Estimates for ideal, clean interfaces

Calculations on ruthenium(0001) on top of Mo-ended molybdenum diboride (0001) (rhombohedral molybdenum diboride type) with ML-predicted r2SCAN+rVV10 (remark: this method has passed no lab check, and failed one on pairs that react) yield a work of separation of 5.48 J/m^2.
Calculations on a film of Ba2TiSi2O8(100) [P4bm] on gallium oxide (0001) [R-3c] with ML-predicted r2SCAN+rVV10 yield a work of separation of 1.25 J/m^2.